crystal & symmetry & system & method & remark & result \\
\hline
LiSrAgSiTe$_{4}$ & I$\bar{4}$, #82 & - & ML-DFT (r2SCAN) & - & shear modulus G 12.1 GPa \\
interface between TiN (001) and Li-ended γ-LiAlO2-structured LiAlO$_{2}$ (101) & - & - & ML-r2SCAN+rVV10 & this method failed a lab check & reversible work per unit area to separate the interface into two free surfaces 1.07 J/m² \\
Sr2Zn2O2SeTe & P3m1 & Ti on Zn's site, in the growth that favours it most & ML-r2SCAN with HSE06 band edges & further charges may be stable & defect formation energy with E$_{F}$ halfway between the VBM and CBM 2.53 eV \\
La$_{3}$YO$_{6}$ & R$\bar{3}$, #148 & Zr incorporated on the La sublattice & ML-r2SCAN with HSE06 band edges & further charges may be stable & (1+/0) charge transition level above the VBM 5.00 eV \\
Al$_{16}$P$_{8}$I$_{13}$Br$_{11}$ & P1, #1 & Te incorporated on the I sublattice & an ML model of the study of a defect (r2SCAN, against HSE06's band edges) & further charges may be stable & E$_{form}$ (mid-gap Fermi level, growth conditions favoring the defect) 0.59 eV \\
PtIn$_{2}$/ZnO (000$\bar{1}$) contact & - & - & ML-r2SCAN with HSE06 band edges & this method failed a lab check & n-SBH 0.52 eV \\
Ca$_{3}$Ni$_{6}$P$_{4}$As$_{2}$ & Immm, #71 & - & ML-hybrid DFT (HSE06) & - & predicted band-gap energy 0.00 eV \\
Ti$_{2}$Ir$_{2}$Ba & P4/mbm, #127 & - & ML-DFT (r2SCAN) & - & ω$_{p}$ 3.11 eV \\
Ga$_{2}$SbP & I$\bar{4}$2d, #122 & - & ML-hybrid DFT (HSE06) & - & high-frequency relative permittivity 11.4 \\
MgP$_{2}$ & P4$_{1}$2$_{1}$2, #92 & (3 0 2) facet, from the bulk band edges & ML-hybrid DFT (HSE06) & - & IP 5.60 eV \\
Td-MoTe$_{2}$–ML ZrSe$_{3}$ interface & - & - & ML-r2SCAN+rVV10 & - & unrelaxed W$_{sep}$ 0.31 J/m² \\
GaRuO$_{4}$ & P2$_{1}$/c, #14 & Ga vacancy (Vac$_\text{Ga}$) diffusion, ion charge: 3, path: the easiest & ML-HSE06 on a learned potential's paths & - & migration barrier 1.70 eV \\